Neither calculated nor measured, every value below is a machine-learned model's estimate of what the named method would find. Some random noise has been added.

At the ML-r2SCAN level, the interfacial segregation energy (energy at the preferred interface site, taking the semiconductor interior as zero) for the YSi/Ge(001) heterointerface hosting Si on the Ge sublattice (remark: an idealized interface) is 0.0 eV.
Method: ML-r2SCAN; property: bulk-to-interface transfer energy (dopant energy at the best interface site minus that in the semiconductor); structure: amorphous Hf0.7Ga0.3O1.85 on SiGe3(001) with Se on the Si sublattice at the interface (remark: an idealized interface; a learned potential made the glass); value: -1.37 eV.
The value we adopt for the ML-r2SCAN segregation energy of an extra Pd atom between lattice sites where amorphous Si0.7Ge0.3O2 meets Si(001) (remark: an idealized interface; a learned potential made the glass) is -1.6 eV.
ML-r2SCAN predicts the segregation energy (best interface site versus semiconductor bulk, negative values favour pile-up) for an extra H atom between lattice sites at the Si(001) face beneath a layer of amorphous Al2Mg2O5 (remark: an idealized interface; a learned potential made the glass) to be -0.76 eV.
With exchange and correlation described by ML-r2SCAN, the segregation energy for the C_Ge substitutional defect at the interface of Ge(001) with an overlayer of LaGa2 (remark: an idealized interface) is -0.3 eV.
ML-r2SCAN puts the segregation energy (negative when the best interface site is more stable than a site inside the semiconductor) for an extra Pd atom between lattice sites located at the Si(111)/MoNi4 (relaxed from COD 1523776) boundary (remark: an idealized interface) at -1.18 eV.
